Predictions of a model fitted to DFT for known or invented materials (not simulated directly):

According to ML-r2SCAN, hexagonal samarium orthophosphate (remark: without LO-TO splitting) has a highest Γ-point phonon frequency of 1136 cm^-1.